Estimates from a network trained on simulations (not simulated directly).

| compound | symmetry | system | method | remark | formation energy (E_F = E_g/2) [eV] |
|---|---|---|---|---|---|
| Na₃MoF₆ | #14 | V_Mo center, in the growth regime where the defect forms most readily | ML-r2SCAN with HSE06 band edges | further charges may be stable | 1.08 |